* Th8Sc2CoN8 (I4/mmm, #139): ML-HSE06 predicted electronic band gap 0.00 eV
* Ag2MgN2Se6 (C2/c, #15): ML-HSE06 predicted electronic band gap 0.97 eV
* BaMg2As2 (P63/mmc): ML-HSE06 predicted electronic band gap 1.59 eV
* MoSnAs (P2_13, #198): ML-HSE06 with spin-orbit coupling predicted electronic band gap 0.00 eV
* AgAuS (Cmme, #67): ML-HSE06 predicted electronic band gap 1.58 eV
* Mg4ZnS5 (R3m, #160): ML-HSE06 predicted electronic band gap 3.81 eV
* NdAlO3 (Pnma): ML-GW (G0W0@r2SCAN) (remark: 4f levels left out) predicted electronic band gap 7.04 eV
* Ni2Rh2O5 (P321, #150): ML-DD-RSH-CAM with spin-orbit coupling predicted electronic band gap 3.02 eV
* Ce2GeBr2 (P-4m2, #115): ML-HSE06 predicted electronic band gap 0.13 eV
* Ca2Cu15Zn2 (F-43m, #216): ML-HSE06 predicted electronic band gap 0.00 eV
* Ag2ZnSiS4 (I-42m): ML-G0W0 with spin-orbit coupling predicted electronic band gap 2.54 eV
* BaTe3C9 (Pnma, #62): ML-HSE06 predicted electronic band gap 0.05 eV
* BeZrN2 (I-42d, #122): ML-HSE06 predicted electronic band gap 3.17 eV
* LiC3O3N3H3Cl (R3m): ML-HSE06 predicted electronic band gap 6.26 eV
* Hf18H19NO (P-1, #2): ML-HSE06 predicted electronic band gap 0.00 eV
* Ac9La3Sb4Te6S2 (I-4): ML-HSE06 predicted electronic band gap 0.00 eV